These calculated values have been blurred a little, so none is exact

Task: estimate the approximate r2SCAN result for the +1 state of interstitial Cr in ZnS (zinc-blende, unpaired electrons: 5).
Answer: migration enthalpy (in all three dimensions) 0.69 eV

Task: estimate the approximate r2SCAN result for vacancy-mediated sulfur diffusion in SiC (P63mc) (4H, on Si's site, paired with a vacancy of Si, charge +1, unpaired electrons: 1).
Answer: hopping barrier for long-range diffusion (within the (0 0 1) plane) 5.96 eV

Q: What does approximate r2SCAN give for Ge-site Sc with an adjacent Ge vacancy in charge state -5 in rutile GeO2 (remark: The guest and the vacancy have formal charges of one sign, so they may repel, and be kept together only by the definition)?
A: The energy barrier for diffusion (excluding formation) (along [0 0 1]) is 2.85 eV.

Task: estimate the approximate HSE06 result for substitutional C on the O sublattice diffusing with a O vacancy with charge 0 in MgO (Fm-3m) (rock-salt, unpaired electrons: 2) (remark: If the spin changes on the way, to 0 unpaired electrons, the barrier in r2SCAN could be as low as 3.45 eV; If the spin changes on the way, to 0 unpaired electrons, the barrier in HSE06 could be as low as 3.22 eV).
Answer: migration barrier (in all three dimensions) 3.49 eV